Estimates, from a fitted model

# ML-estimated CTE [10⁻⁶/K]
Ho4Tl12Se13 is 15.8
Ir3Al2Ni3O12 is 7.4
Sr2NiN2 is 17.1
Sn2P2S7 (P-1) is 16.6
Tl3Co2K21O17 is 23.9
NdLuO3 is 8.7
BaMg2P2O8 is 12.6
SiAg10Bi6 is 21.0